Machine-learning estimates (not calculations)

## orthorhombic Sc2PtSi3 (Fmmm)
ML-r2SCAN, quasi-harmonic to first order results
mean linear thermal expansion at 300 K by r2SCAN: 9.6 10⁻⁶/K

## hexagonal TlBi3Te3 (P6_3/m)
ML-DFT-r2SCAN results
hole mass: 0.295 m_e